Surrogate-model predictions for materials that may not exist (not simulated directly):

Pd4In3 (R-3); ML-DFT-r2SCAN; estimated band gap Eg 0.0 eV
WMoAs2S2 (No. 156); ML-r2SCAN+rVV10; me* 0.5 m_0
BeMn3Te4 (P-4m2); ML-r2SCAN+rVV10; hole effective mass mh* 1.1 m_0
vacancy-ordered double perovskite Cs2ZrCl6; ML-r2SCAN and r2SCAN+rVV10; optical permittivity ε_opt 2.9
(10-14) YTaC2 surface (No. 166); ML-RPBE; RPBE Ead(CH3) 0.5 eV
Gd4O (Cmce), (101) surface; ML-DFT-PBEsol; E_vac − EF 3.2 eV
crystalline Hf3Ti on amorphous Al2O3; ML-DFT-r2SCAN (remark: a learned potential made the glass; this method failed a lab check); metal gate effective work function 3.6 eV
Zn2Sn2SbP3 (No. 5); ML-DFT-r2SCAN; direction-averaged phonon thermal conductivity of the isotopically pure crystal at 300 K from the Boltzmann transport equation with r2SCAN 20 W/m-K
Ca2Au3Al4Mg (No. 115); ML-DFT-r2SCAN; bare plasma frequency ωpl 5.5 eV
Cu6BeAl (Fm-3m); ML-DFT-r2SCAN; bulk modulus K 153 GPa
Sb (R-3m), dilute Al solute; ML-r2SCAN+rVV10; impurity solution energy relative to its pure element 0.3 eV
C10H10N4S (No. 2); ML-DFT-r2SCAN (remark: without LO-TO splitting); highest optical phonon frequency at Γ 3214 1/cm